Approximate values from a learned model (not first-principles results):

ML-r²SCAN+rVV10 with HSE06 band edges predicts that thulium incorporated on the tellurium sublattice in YInSn4Bi6Te16 (space group C2/m, monoclinic) (remark: further charges may be stable; 4f levels left out) has a transition level ε(-1/0) measured from the VBM of 0.34 eV. ML-HSE06 gives H vacancy in La2H2O2TeS (space group P4mm) (remark: further charges may be stable) a transition level ε(-1/0) measured from the VBM of 0.25 eV. ML-HSE06 predicts that a vacant germanium site in Ag2HgGeS4 (space group I-42m, tetragonal) (remark: further charges may be stable) has a transition level ε(-1/0) measured from the VBM of 1.07 eV. ML-r²SCAN+rVV10 with HSE06 band edges gives antisite sulfur on the copper sublattice in Cu2Mg7S8 (space group P-3m1, trigonal) (remark: further charges may be stable) a transition level ε(-1/0) measured from the VBM of 0.91 eV. ML-DD-RSH-CAM predicts that nickel incorporated on the indium sublattice in MgIn4P4Te (space group Imm2, orthorhombic) (remark: further charges may be stable) has a transition level ε(-1/0) measured from the VBM of 0.34 eV. ML-r²SCAN with HSE06 band edges gives Mn on Al's site in Al4SnO7 (space group Pmn21) (remark: further charges may be stable) a transition level ε(-1/0) measured from the VBM of 2.85 eV. ML-r²SCAN with HSE06 band edges predicts that iron incorporated on the boron sublattice in PuB6O12 (space group R-3, rhombohedral) (remark: further charges may be stable) has a transition level ε(-1/0) measured from the VBM of 2.53 eV. ML-HSE06 gives C on N's site in YGa3N4 (space group Cm) (remark: further charges may be stable) a transition level ε(-1/0) measured from the VBM of 1.18 eV. ML-r²SCAN with HSE06 band edges gives chlorine incorporated on the sulfur sublattice in Ag2ZnGeSeS3 (space group Cm, monoclinic) (remark: further charges may be stable) a transition level ε(-1/0) measured from the VBM of 1.25 eV. ML-r²SCAN+rVV10 with HSE06 band edges predicts that chromium incorporated on the gallium sublattice in Ga2GeTe (space group I-42d, tetragonal) (remark: further charges may be stable) has a transition level ε(-1/0) measured from the VBM of 0.59 eV. ML-HSE06 gives Li on Ca's site in SrCa2O3 (space group P-3m1) (remark: further charges may be stable) a transition level ε(-1/0) measured from the VBM of 0.63 eV. ML-r²SCAN+rVV10 with HSE06 band edges predicts that nitrogen incorporated on the tellurium sublattice in BaYCuTe3 (space group Cmcm, orthorhombic) (remark: further charges may be stable) has a transition level ε(-1/0) measured from the VBM of 0.02 eV. ML-HSE06 predicts that Fe on Cd's site in CdSi20As2 (space group P-3m1) (remark: further charges may be stable) has a transition level ε(-1/0) measured from the VBM of 0.83 eV. ML-DD-RSH-CAM predicts that a vacant phosphorus site in BaMn2P2 (space group P42mc, tetragonal) (remark: further charges may be stable) has a transition level ε(-1/0) measured from the VBM of 1.41 eV. ML-DD-RSH-CAM gives Hg vacancy in Ca2HgZnS4 (space group I-4) (remark: further charges may be stable) a transition level ε(-1/0) measured from the VBM of 1.71 eV. ML-HSE06 gives hydrogen in an interstitial position in LuNbO4 (space group C2/c, monoclinic) (remark: further charges may be stable) a transition level ε(-1/0) measured from the VBM of 4.33 eV. ML-HSE06 predicts that sulfur incorporated on the fluorine sublattice in C32H28F6N8O4Zn (space group P-1, triclinic) (remark: further charges may be stable) has a transition level ε(-1/0) measured from the VBM of 2.20 eV. ML-HSE06 gives hafnium incorporated on the calcium sublattice in CaGe4O9 (space group C2, monoclinic) (remark: further charges may be stable) a transition level ε(-1/0) measured from the VBM of 5.01 eV. ML-r²SCAN+rVV10 with HSE06 band edges predicts that indium incorporated on the nitrogen sublattice in C8H8Cu2N8 (space group P21/c, monoclinic) (remark: further charges may be stable) has a transition level ε(-1/0) measured from the VBM of 2.41 eV. ML-HSE06 gives fluorine incorporated on the oxygen sublattice in Sr2GeO4 (space group Fddd, orthorhombic) (remark: further charges may be stable) a transition level ε(-1/0) measured from the VBM of 3.97 eV. ML-HSE06 predicts that a vacant thallium site in Tl2CdO2 (space group Pbcn, orthorhombic) (remark: further charges may be stable) has a transition level ε(-1/0) measured from the VBM of 0.19 eV. ML-r²SCAN with HSE06 band edges predicts that magnesium incorporated on the indium sublattice in InAl3N4 (space group Cm, monoclinic) (remark: further charges may be stable) has a transition level ε(-1/0) measured from the VBM of 0.76 eV. ML-PBE0 gives antisite silicon on the zirconium sublattice in zircon (ZrSiO4) (remark: further charges may be stable) a transition level ε(-1/0) measured from the VBM of 5.37 eV. ML-r²SCAN with HSE06 band edges gives nitrogen incorporated on the oxygen sublattice in BaSi(PO4)2 (space group C2/m, monoclinic) (remark: further charges may be stable) a transition level ε(-1/0) measured from the VBM of 2.82 eV.